# Neural-network predictions for real and hypothetical materials (not first-principles results)

Formula	Functional	Remark	Result
In₀.₁₈₇₅Ga₀.₈₁₂₅As₀.₆₂₅Sb₀.₃₇₅/In₀.₈₁₂₅Ga₀.₁₈₇₅As, strained to In₀.₆₂₅Al₀.₃₇₅As (001)	ML-HSE06+SOC	this method failed a lab check	hole barrier from In₀.₁₈₇₅Ga₀.₈₁₂₅As₀.₆₂₅Sb₀.₃₇₅ into In₀.₈₁₂₅Ga₀.₁₈₇₅As 0.29 eV
In0.5Ga0.5As0.5625Sb0.4375/InAs0.9375Sb0.0625 on GaSb(001)	ML-HSE06+SOC	this method failed a lab check	hole barrier from In₀.₅Ga₀.₅As₀.₅₆₂₅Sb₀.₄₃₇₅ into InAs₀.₉₃₇₅Sb₀.₀₆₂₅ 0.26 eV
Zn₀.₄₃₇₅Cd₀.₅₆₂₅Se/CdS, strained to AlAs (001)	ML-HSE06+SOC	this method failed a lab check	hole barrier from Zn₀.₄₃₇₅Cd₀.₅₆₂₅Se into CdS 0.66 eV
Si₀.₈₁₂₅Ge₀.₁₂₅Sn₀.₀₆₂₅/Si, strained to GaAs (001)	ML-HSE06+SOC	this method failed a lab check	hole barrier from Si₀.₈₁₂₅Ge₀.₁₂₅Sn₀.₀₆₂₅ into Si 0.14 eV
Si0.03125Ge0.96875/Al0.75Ga0.25As on Si0.75Ge0.25(001)	ML-HSE06+SOC	this method failed a lab check	hole barrier from Si₀.₀₃₁₂₅Ge₀.₉₆₈₇₅ into Al₀.₇₅Ga₀.₂₅As 1.04 eV
Si₀.₉₆₈₇₅Ge₀.₀₃₁₂₅/Si₀.₄₃₇₅Ge₀.₅₆₂₅, strained to Si (110)	ML-HSE06+SOC	this method failed a lab check	hole barrier from Si₀.₉₆₈₇₅Ge₀.₀₃₁₂₅ into Si₀.₄₃₇₅Ge₀.₅₆₂₅ -0.57 eV
In₀.₅₆₂₅Al₀.₃₁₂₅Ga₀.₁₂₅As/In₀.₂₅Al₀.₇₅As₀.₆₈₇₅Sb₀.₃₁₂₅, strained to In₀.₃₇₅Al₀.₆₂₅As (001)	ML-HSE06+SOC	this method failed a lab check	hole barrier from In₀.₅₆₂₅Al₀.₃₁₂₅Ga₀.₁₂₅As into In₀.₂₅Al₀.₇₅As₀.₆₈₇₅Sb₀.₃₁₂₅ -0.20 eV
In0.75Ga0.25As/GaSb on AlAs0.4375Sb0.5625(001)	ML-HSE06+SOC	this method failed a lab check	hole barrier from In₀.₇₅Ga₀.₂₅As into GaSb -0.73 eV
Al0.375Ga0.625As0.5625Sb0.4375/InAs0.5P0.5 on InAs(110)	ML-HSE06+SOC	this method failed a lab check	hole barrier from Al₀.₃₇₅Ga₀.₆₂₅As₀.₅₆₂₅Sb₀.₄₃₇₅ into InAs₀.₅P₀.₅ 0.43 eV
InP/In₀.₃₁₂₅Al₀.₆₈₇₅As₀.₃₇₅Sb₀.₆₂₅, strained to InAs (001)	ML-HSE06+SOC	this method failed a lab check	hole barrier from InP into In₀.₃₁₂₅Al₀.₆₈₇₅As₀.₃₇₅Sb₀.₆₂₅ -0.44 eV
Al₀.₇₅Ga₀.₂₅As₀.₁₈₇₅P₀.₈₁₂₅/Ga₀.₀₆₂₅Al₀.₉₃₇₅P, strained to AlAs (001)	ML-HSE06+SOC	this method failed a lab check	hole barrier from Al₀.₇₅Ga₀.₂₅As₀.₁₈₇₅P₀.₈₁₂₅ into Ga₀.₀₆₂₅Al₀.₉₃₇₅P 0.19 eV
GaAs₀.₅₆₂₅P₀.₄₃₇₅/AlAs, strained to InP (001)	ML-HSE06+SOC	this method failed a lab check	hole barrier from GaAs₀.₅₆₂₅P₀.₄₃₇₅ into AlAs 0.50 eV